PbScInTeSe6 (No. 5) by ML-r2SCAN+rVV10 => shear modulus G 17.9 GPa